Estimates, from a fitted model

# ML-estimated θ_D [K]
Sm3Co4Sn4, 292
Ba₂Zn₅Ge₈H₂O₂₄, 381
Zr₄Co₂S, 284
Cr₃RhGe, 397
Li₃Zn₂SbS₆, 308
ZnNiMo₄O₁₀, 465
NbCr₂C, 606
Hg₃Sb₀.₉₉₂₅In₀.₅Cr₀.₄₉₇₅Rh₀.₀₁, 112
KRuO₂, 351
NiRu3In4, 290
CeZnSb, 254
LaSi₁₂Os₄, 495
Ba₀.₁Sr₀.₉Pb₃ (P6₃/mmc), 133
Sn₅Pt₃Zr₂, 247
I₀.₉₂Cl₃O₀.₀₈ (P1̄), 132
Cr₃Re₇, 369
RuSi₀.₆Ge₀.₄, 440
Eu0.7Ca0.3Fe2As2, 250
YPt₅Ge, 269
GdCu₄Pt, 272
PrTaS3, 287
Ti₃Rh, 254
Ba₀.₉₂Ni₄Sb₁.₂Si₁₀.₈, 468
SmAgP, 287